Predictions of a model fitted to DFT for materials that may not exist (not first-principles results)

[ML-r2SCAN+rVV10 with HSE06 band edges] ML WSi2N4/Ag(111) (remark: this method failed a lab check): electron barrier = 0.67 eV
[ML-DFT (r2SCAN)] AgZnGaS3 (space group Cm): electronic permittivity by r2SCAN = 5.99
[ML-DFT (r2SCAN)] amorphous 36.1P2O5·51.7TeO2·12.2MgO (remark: a learned potential made the glass): static dielectric constant = 11.7
[ML-DFT (r2SCAN)] amorphous Zn62C17N21 at 2.310 g/cm³ (remark: a learned potential made the glass): static dielectric constant = 16.2
[ML-rev-vdW-DF2] monoclinic InTa2Nb6S24 (space group C2/m, No. 12), (31-1)-oriented surface: work function = 5.20 eV
[ML-DFT (r2SCAN)] tetragonal Ti3Co2 (space group I4/mmm, No. 139), (107)-oriented surface: work function = 3.93 eV
[ML-r2SCAN+rVV10] orthorhombic AgF·2H2O (space group Pmc21, No. 26), (010)-oriented surface, from the bulk band edges: ionization potential = 5.80 eV
[ML-DFT (r2SCAN)] monoclinic La3Pu2Si3NiPt10 (space group Cm, No. 8): plasma frequency = 1.88 eV
[ML-DFT (r2SCAN)] fcc platinum, isolated Nb impurity: heat of solution from its element = -3.55 eV
[ML-DFT (r2SCAN)] tetragonal Sc2CuSb4 (space group P-4m2, No. 115): plasma frequency = 4.96 eV
[ML-r2SCAN+rVV10, quasi-harmonic to first order] orthorhombic copper(I) fluoride (space group Pnnm, No. 58): mean linear thermal expansion at 300 K by r2SCAN = 22.7 10⁻⁶/K
[ML-hybrid DFT (HSE06)] TeSe2 (space group C2/m), (001) surface, from the bulk band edges: ionization potential = 5.14 eV